Surrogate-model predictions

With ML-predicted r2SCAN+rVV10, we obtain for Pb(001) on ZrO2-ended BaZrO3(001) (cubic perovskite structure) (remark: this method failed a lab check: a work of adhesion's change between two substrates) an ideal work of separation (W_sep) of 0.53 J m-2.